KMo(PO₄)₂ (C2/m, monoclinic) by ML-r2SCAN+U and HSE06 → low-frequency dielectric constant 10